Machine-learning estimates, not calculations

VB2(10-11) on a WSi2(101) substrate by ML-predicted r2SCAN+rVV10 -> separation work 2.75 J/m^2